Surrogate-model predictions

- Pm-3m BaNbO3(100) on I4/mmm Hf3Te2(001): surrogate r2SCAN+rVV10 work of separation per unit area 0.9 J/m2
- monoclinic HgCdO₂(111̄) with a cubic Nb₃Ge(110) overlayer: surrogate r2SCAN+rVV10 (remark: this method failed a lab check: work of separation) work of separation per unit area 4.1 J/m2
- rhombohedral B₆P(101̄1) with a tetragonal BaTiO₃(210) overlayer: surrogate r2SCAN+rVV10 work of separation per unit area 1.6 J/m2
- C2/m Pt3Si(11-1) on R-3 CrBr3(0001): surrogate r2SCAN+rVV10 (remark: this method failed a lab check: work of separation) work of separation per unit area 0.5 J/m2
- cubic AgCl(110) with a cubic GaAs(110) overlayer: surrogate r2SCAN+rVV10 work of separation per unit area 1 J/m2
- orthorhombic Sn₂S₃(001) with an orthorhombic SrCaSi(100) overlayer: surrogate r2SCAN+rVV10 work of separation per unit area 1.9 J/m2
- tetragonal Th₂N₂Te(102) with a cubic Ge(100) overlayer: surrogate r2SCAN+rVV10 work of separation per unit area 1.4 J/m2
- trigonal SnS₂(0001) with a hexagonal TaB₂(101̄2) overlayer: surrogate r2SCAN+rVV10 (remark: this method failed a lab check: work of separation) work of separation per unit area 2.1 J/m2
- Rh(001)/NbN(001): surrogate r2SCAN+rVV10 (remark: this method has passed no lab check, and failed one on pairs that react) interface separation energy 3.7 J/m2
- tetragonal TaP(101) with a rutile RuO₂(110) overlayer: surrogate r2SCAN+rVV10 work of separation per unit area 2.7 J/m2
- cubic Nb₃Ge(100) with a tetragonal TiAl(001) overlayer: surrogate r2SCAN+rVV10 work of separation per unit area 4 J/m2
- rhombohedral BiI₃(011̄2) with a trigonal SrZn₂P₂(101̄1) overlayer: surrogate r2SCAN+rVV10 work of separation per unit area 0.4 J/m2
- WC-type ZrTe(101̄0) with a L21 Co₂FeAl(100) overlayer: surrogate r2SCAN+rVV10 work of separation per unit area 1.8 J/m2
- trigonal CaZn₂As₂(0001) with a hexagonal BN(0001) overlayer: surrogate r2SCAN+rVV10 work of separation per unit area 0.4 J/m2
- pyrite-type PtAs₂(100) with a cubic YPt₃(110) overlayer: surrogate r2SCAN+rVV10 (remark: this method failed a lab check: work of separation) work of separation per unit area 3 J/m2
- hexagonal La₁₀Si₈O₃(101̄0) with a hexagonal SrPd₅(0001) overlayer: surrogate r2SCAN+rVV10 work of separation per unit area 3.7 J/m2
- hexagonal ZrB₂(0001) with a Heusler Co₂MnGe(110) overlayer: surrogate r2SCAN+rVV10 work of separation per unit area 4.6 J/m2
- orthorhombic ScGe₂(010) with a hexagonal Mg(101̄0) overlayer: surrogate r2SCAN+rVV10 work of separation per unit area 2 J/m2
- rhombohedral Ca₂PI(0001) with a cubic La(100) overlayer: surrogate r2SCAN+rVV10 (remark: this method failed a lab check: work of separation) work of separation per unit area 0.6 J/m2
- Heusler Co₂MnSn(100) with a CrB-type TaB(010) overlayer: surrogate r2SCAN+rVV10 work of separation per unit area 5.3 J/m2
- P21/c MoO2(010) on Fd-3m LaPt2(111): surrogate r2SCAN+rVV10 work of separation per unit area 3 J/m2
- tetragonal TaTe₄(100) with a trigonal Co₂AlSi₂(112̄0) overlayer: surrogate r2SCAN+rVV10 work of separation per unit area 1 J/m2
- cubic Rb₂TeCl₆(100) with a trigonal CaSb₂O₆(101̄2) overlayer: surrogate r2SCAN+rVV10 work of separation per unit area 0.3 J/m2
- P63/mmc Pm(0001) on R-3m Bi2Te3(0001): surrogate r2SCAN+rVV10 (remark: this method failed a lab check: work of separation) work of separation per unit area 1.9 J/m2